Estimates for ideal, clean interfaces

orthorhombic SrZrO3(001)/monoclinic ZrS3(001) stack by surrogate r2SCAN+rVV10 -> work of separation (WoS) 0.4 J/m2
cubic Na(100)/monoclinic Ir4Si5(001) stack by surrogate r2SCAN+rVV10 -> work of separation (WoS) 1.43 J/m2
Li(110) on ZnWO4(010) (wolframite structure) by surrogate r2SCAN+rVV10 (remark: this method failed a lab check: a work of adhesion's change between two substrates) -> interfacial cleavage energy 1.81 J/m2
hexagonal Zr(0001)/tetragonal AgIn5Se8(001) stack by surrogate r2SCAN+rVV10 (remark: this method failed a lab check: work of separation) -> work of separation (WoS) 2.65 J/m2
hexagonal TiB2(10-11)/cubic Na(110) stack by surrogate r2SCAN+rVV10 -> work of separation (WoS) 1.35 J/m2
rhombohedral KLuS2(0001)/hexagonal MoSe2(0001) stack by surrogate r2SCAN+rVV10 -> work of separation (WoS) 0.28 J/m2
hexagonal Mg(0001)/hexagonal CdS(0001)B stack by surrogate r2SCAN+rVV10 (remark: this method failed a lab check: work of separation) -> work of separation (WoS) 1.06 J/m2
R-3m NaRhO2(10-14) on R-3 Ba2BiSbO6(01-12) by surrogate r2SCAN+rVV10 -> work of separation (WoS) 0.81 J/m2
trigonal SnSe2(0001)/rhombohedral NaHF2(01-12) stack by surrogate r2SCAN+rVV10 -> work of separation (WoS) 0.19 J/m2
hexagonal Ti2AlN(0001)/tetragonal PrOI(001) stack by surrogate r2SCAN+rVV10 (remark: this method failed a lab check: work of separation) -> work of separation (WoS) 0.72 J/m2
tetragonal Na2HgO2(001)/cubic Si(100) stack by surrogate r2SCAN+rVV10 -> work of separation (WoS) 0.85 J/m2
Pm-3m TiRu(111) on F-43m ZnS(110) by surrogate r2SCAN+rVV10 (remark: this method failed a lab check: work of separation) -> work of separation (WoS) 2.25 J/m2